ML-r²SCAN gives Sr4PtZr3Se12 (P-1) an average energy of the polar longitudinal-optic modes of 21.1 meV. ML-r²SCAN predicts that Sr2Ir3Bi4 (Fmmm) has a DOS at EF with SOC of 0.510 per eV per atom.